Surrogate-model predictions for possibly hypothetical materials:

Calculations on Pm-3m AuZn(110) on Pm-3m LaAlO3(110) with ML-r2SCAN+rVV10 with HSE06 band edges (remark: this method failed a lab check) yield a Schottky barrier height for electrons of 1.23 eV.
Calculations on Ca3C6N (space group Pbam) with ML-r2SCAN+rVV10, quasi-harmonic to first order yield a mean linear thermal expansion coefficient at room temperature from r2SCAN of 11.3 10⁻⁶/K.
Calculations on SrCa2Ni5P6Pd10 (space group Pmma) with ML-r2SCAN meta-GGA yield a plasma energy ħω_p of 2.77 eV.
With ML-r2SCAN+rVV10, we obtain for P21/m MoTe2(001)/Cmc21 Ge2ON2(110) (remark: this method failed a lab check) a work of separation (WoS) of 0.41 J/m^2.